Rough figures, taken from calculations and perturbed at random

{"compound": "polar orthorhombic HfO2", "space_group": "Pca21", "system": "complex of the La-on-Hf substitution and one F atom in place of a host O atom at nearest-neighbour separation", "method": "approximate HSE06", "thermodynamic charge transition level (0/-2) from the valence band [eV]": 5.07}